{"formula": "monoclinic Fe₂La₆O₁₅Y₂ (010) surface", "sg": "Cm", "xc": "ML-DFT-r2SCAN", "surface energy [J/m2]": 1.1}
{"formula": "TaAg4", "sg": "I4/m", "case": "(001) surface", "xc": "ML-DFT-r2SCAN", "surface energy [J/m2]": 1.2}
{"formula": "monoclinic CoGe₂Sc₂ (010) surface", "sg": "C2/m", "xc": "ML-DFT-r2SCAN", "surface energy [J/m2]": 1.7}
{"formula": "cubic O₂₄Sr₇Ta₈ (111) surface", "sg": "Pm3̄m", "xc": "ML-DFT-r2SCAN", "surface energy [J/m2]": 1.4}
{"formula": "KNdTeSe", "sg": "R3m", "case": "(01-15) surface", "xc": "ML-DFT-r2SCAN", "surface energy [J/m2]": 0.4}
{"formula": "orthorhombic iron rhodium (102) surface", "sg": "Pmma", "xc": "ML-DFT-r2SCAN", "surface energy [J/m2]": 2.3}
{"formula": "Fe3IrPt2", "sg": "P3m1", "case": "(0001) surface", "xc": "ML-DFT-r2SCAN", "surface energy [J/m2]": 1.4}
{"formula": "triclinic MgEu(C₂N₄)(SN₃)·3H₂O (001) surface", "sg": "P1̄", "xc": "ML-r2SCAN+rVV10", "surface energy [J/m2]": 0.4}
{"formula": "orthorhombic Mg₃Os₂P₂ (130) surface", "sg": "Cmcm", "xc": "ML-DFT-PBEsol", "surface energy [J/m2]": 1.2}
{"formula": "PbSe3", "sg": "P21/m", "case": "(100) surface", "xc": "ML-r2SCAN+rVV10", "surface energy [J/m2]": 0.2}
{"formula": "rhombohedral CaPd₂Zn (213̄1) surface", "sg": "R3̄m", "xc": "ML-DFT-r2SCAN", "surface energy [J/m2]": 1.1}
{"formula": "monoclinic Fe₃GaNb₃ (001) surface", "sg": "P2₁/c", "xc": "ML-DFT-r2SCAN", "surface energy [J/m2]": 2.3}
{"formula": "tetragonal Ga₅Mn₂Zr (001) surface", "sg": "I4/mmm", "xc": "ML-DFT-r2SCAN", "surface energy [J/m2]": 1.4}
{"formula": "tetragonal AcAsCuO (101) surface", "sg": "P4/nmm", "xc": "ML-DFT-r2SCAN", "surface energy [J/m2]": 0.8}
{"formula": "orthorhombic AsBSi₂ (110) surface", "sg": "Pna2₁", "xc": "ML-DFT-r2SCAN", "surface energy [J/m2]": 1.3}
{"formula": "tetragonal AuRh₂Y₅ (101) surface", "sg": "I4/mcm", "xc": "ML-DFT-r2SCAN", "surface energy [J/m2]": 1.1}